Rough figures, taken from calculations and perturbed at random

At the approximate HSE06 level, an extra, interstitial hydrogen atom beside germanium in place of one carbon atom in C (Fd-3m) (remark: Ge_C–H_i(0) is lower with its parts further apart) shows a position of the 0/-1 level above the VBM of 3.99 eV.
According to approximate HSE06, interstitial H in cuprite Cu2O has a ε(+1/0) referenced to the valence band edge of 0.43 eV.
According to approximate HSE06, a complex of a single N atom replacing O and the Sr_Hf substitutional defect at nearest-neighbour separation in monoclinic HfO2 (remark: N_O–Sr_Hf(0) has rearranged away from the named sites; the host may rearrange around N_O–Sr_Hf(0)) has a location of ε(+2/0) above the valence band edge of 1.86 eV.
According to approximate HSE06, Cd replacing an Al atom in wurtzite AlN has a +1/0 charge-state transition energy above the VBM of 0.08 eV.